Estimated by a model fitted to DFT

[ML-estimated HSE06] monoclinic hafnium oxide [P2_1/c], Ni_i–Sr_Hf complex: complex binding energy for neutral pair from neutral constituents (isolated defects minus complex) = 4.55 eV